| Compound | Functional | Remark | Result |
|---|---|---|---|
| 1L MoS2 covered by Nb0.8Y0.2O2.3 | ML-r²SCAN with hybrid band edges | a learned potential made the glass; this method failed a lab check | CBM of Nb0.8Y0.2O2.3 relative to MoS2 0.77 eV |
| 1L WSi2N4 on a Ru(11-20) electrode | ML-r²SCAN+rVV10 with HSE06 band edges | this method failed a lab check | n-type SBH 0.57 eV |